Surrogate-model predictions

We ran ML-estimated HSE06 hybrid DFT on N migration by the interstitial mechanism in HfO2 (space group P21/c) (monoclinic, charge +1) and found that its migration barrier is 2.57 eV.
We ran estimated HSE06 hybrid DFT on Ru_i migration in orthorhombic Si2N2O (q = +2) and found that its migration barrier is 0.83 eV.
When vacancy-assisted diffusion of substitutional Ni on In sites in bixbyite In2O3 (q = -2) is calculated with estimated HSE06 hybrid DFT, the migration barrier is 2.21 eV.
When interstitial vanadium diffusion in 4H-SiC (q = +2) is calculated with surrogate HSE06 hybrid DFT, the migration barrier is 3.22 eV.
When Be_i migration in zincblende BAs (q = 0) is calculated with ML-r2SCAN meta-GGA, the migration barrier is 1.02 eV.
When vacancy-assisted diffusion of substitutional Ta on Si sites in Si (q = +2) is calculated with estimated HSE06 hybrid DFT, the migration barrier is 2.35 eV.
When I_i migration in AlAs (q = +1) is calculated with estimated r2SCAN meta-GGA, the migration barrier is 1.31 eV.
We ran ML-HSE06 hybrid DFT on vacancy-assisted diffusion of substitutional Na on Ga sites in GaAs (q = -5) and found that its migration barrier is 2.13 eV.
When vacancy-assisted diffusion of substitutional F on S sites in zincblende ZnS (q = -1) is calculated with ML-estimated r2SCAN meta-GGA, the migration barrier is 2.62 eV.
When Ag migration by the interstitial mechanism in ZrO2 (space group P42/nmc) (tetragonal, charge +2) is calculated with ML-predicted r2SCAN meta-GGA, the migration barrier is 1.87 eV.
We ran surrogate r2SCAN meta-GGA on La_i migration in tetragonal SnO (q = +3) and found that its migration barrier is 1.07 eV.
When Re_i migration in Ge (q = +1) is calculated with estimated r2SCAN meta-GGA, the migration barrier is 1 eV.
We ran ML-predicted r2SCAN meta-GGA on S_i migration in fluorite-type CaF2 (q = 0) and found that its migration barrier is 0.57 eV.
We ran ML-predicted r2SCAN meta-GGA on vacancy-assisted diffusion of substitutional C on O sites in hexagonal La2O3 (q = -2) and found that its migration barrier is 2.13 eV.
When Se_i migration in CdTe (q = 0) is calculated with ML-estimated r2SCAN meta-GGA, the migration barrier is 0.64 eV.
When C_i migration in β-Si3N4 (q = -2) is calculated with ML-predicted HSE06 hybrid DFT, the migration barrier is 1.07 eV.
We ran ML-predicted HSE06 hybrid DFT on N migration by the interstitial mechanism in Y3Al5O12 (space group Ia-3d) (garnet, charge -3) and found that its migration barrier is 1.46 eV.
When Fe_i migration in rhombohedral LaAlO3 (q = +2) is calculated with ML-HSE06 hybrid DFT, the migration barrier is 1.29 eV.
We ran ML-predicted HSE06 hybrid DFT on W migration by the vacancy mechanism in GaP (space group F-43m) (zinc-blende, on Ga's site, paired with a vacancy of Ga, charge 0) and found that its migration barrier is 2.48 eV.
When He_i migration in MgO (q = +2) is calculated with ML-predicted HSE06 hybrid DFT, the migration barrier is 1.24 eV.
When Fe migration by the interstitial mechanism in Cu2O (space group Pn-3m) (cuprite, charge 0) is calculated with ML-HSE06 hybrid DFT, the migration barrier is 0.53 eV.
When Ga_i migration in ZnO (q = +1) is calculated with ML-estimated HSE06 hybrid DFT, the migration barrier is 0.83 eV.
When vacancy-assisted diffusion of substitutional Cd on Pt sites in Pt is calculated with surrogate r2SCAN meta-GGA, the migration barrier is 1.6 eV.
When Co_i migration in ordered zincblende InGaAs2 (q = 0) is calculated with ML-predicted r2SCAN meta-GGA, the migration barrier is 0.28 eV.
We ran surrogate HSE06 hybrid DFT on N_i migration in corundum Al2O3 (q = +1) and found that its migration barrier is 2.89 eV.
We ran ML-r2SCAN meta-GGA on vacancy-assisted diffusion of substitutional S on O sites in rutile GeO2 (q = +2) and found that its migration barrier is 2.46 eV.
We ran ML-predicted HSE06 hybrid DFT on Sb_i migration in AlN (q = +3) and found that its migration barrier is 2.16 eV.
We ran ML-estimated r2SCAN meta-GGA on Pt_i migration in zincblende BN (q = +2) and found that its migration barrier is 2.42 eV.
We ran ML-estimated HSE06 hybrid DFT on Sb_i migration in wurtzite BeO (q = -1) and found that its migration barrier is 1.49 eV.
When Mn_i migration in zircon-type HfSiO4 (q = +4) is calculated with estimated HSE06 hybrid DFT, the migration barrier is 0.92 eV.
We ran ML-predicted HSE06 hybrid DFT on Ge_i migration in ZnSe (q = 0) and found that its migration barrier is 0.68 eV.
When C_i migration in GaSb (q = +2) is calculated with ML-r2SCAN meta-GGA, the migration barrier is 0.76 eV.